Crystal  Space group  Method  Hydrostatic bulk modulus [GPa]
Sc1 Zn2  Pmn2₁  ML-DFT (r2SCAN)  86
Cu2GaAl2  Pmmn  ML-DFT (r2SCAN)  114
Ca4 O11 Ti4  P1  ML-r2SCAN+U  152
Dy3 Ga4 Ge12  P6₃/mmc  ML-DFT (r2SCAN)  77